# Values estimated by a neural network for real and hypothetical materials (not simulated directly)

ML-r²SCAN with HSE06 band edges gives Ni₂Ga₃/3C-SiC (001) (remark: this method failed a lab check) an electron injection barrier of 0.68 eV.
ML-r²SCAN with HSE06 band edges gives Ti₃AlC₂/β-Ga₂O₃ (100) (remark: this method failed a lab check) an electron injection barrier of 0.02 eV.